Estimated by a model fitted to DFT

ML-r²SCAN+rVV10 run on Ru(0001)/NaO(0001) (remark: this method failed a lab check: work of separation) finished: work of separation = 1.6 J/m²
ML-r²SCAN+rVV10 run on YB₆(111)/V(100) finished: work of separation = 3.5 J/m²
ML-r²SCAN+rVV10 run on YCu₅(101̄0)/NbSi₂(0001) finished: work of separation = 3.3 J/m²
ML-r²SCAN+rVV10 run on LiAlGe(110)/SrAgP(0001) finished: work of separation = 1.4 J/m²
ML-r²SCAN+rVV10 run on TiN(001)/TiAl-terminated Ti₃AlN(111) interface (remark: this method has passed no lab check, and failed one on pairs that react) finished: work of separation = 2.7 J/m²
ML-r²SCAN+rVV10 run on MgSiN₂(010)/GdAlO₃(100) finished: work of separation = 2.1 J/m²
ML-r²SCAN+rVV10 run on SrPd₅(101̄0)/NbPd₃(001) finished: work of separation = 4.5 J/m²
ML-r²SCAN+rVV10 run on YGe₃(010)/WC(101̄0) finished: work of separation = 3.5 J/m²
ML-r²SCAN+rVV10 run on I41md TaAs(001) on P63/mcm Ta5N6(10-10) finished: work of separation = 4 J/m²
ML-r²SCAN+rVV10 run on FeCo(110)/PrH₂(111) finished: work of separation = 2.7 J/m²
ML-r²SCAN+rVV10 run on Fm-3m InTe(110) on F-43m ScAuSn(110) (remark: this method failed a lab check: work of separation) finished: work of separation = 1.8 J/m²
ML-r²SCAN+rVV10 run on Cmcm Pd3S(001) on P-3m1 Nd2O2S(0001) (remark: this method failed a lab check: work of separation) finished: work of separation = 1.2 J/m²
ML-r²SCAN+rVV10 run on FePd(001)/δ-NbN(100) finished: work of separation = 3.9 J/m²
ML-r²SCAN+rVV10 run on bcc W(110)/PdF₄(010) (remark: this method failed a lab check: work of separation) finished: work of separation = 5.9 J/m²
ML-r²SCAN+rVV10 run on MgAu(110)/orthorhombic BiVO₄(010) (remark: this method failed a lab check: work of separation) finished: work of separation = 1.1 J/m²
ML-r²SCAN+rVV10 run on In(101)/InTaO₄(010) interface (remark: this method failed a lab check: a work of adhesion's change between two substrates) finished: work of separation = 0.9 J/m²